ML-r²SCAN predicts that Zn3AsN (space group Pm-3m) has an εs of 61.9.

ML-r2SCAN+rVV10 predicts that I4/mmm In(110) on Cmcm GaCl(111), fit 3 (remark: this method failed a lab check) has an interface separation energy of 0.44 J m⁻².

ML-r2SCAN with HSE06 band edges gives carbon on the phosphorus site in SrP2 (space group P21/c) (remark: further charges may be stable) a (0/−) charge transition level above the VBM of 0.84 eV.

ML-HSE06 gives C4H14N2O10S2V (space group P-1) an estimated energy gap of 4.25 eV.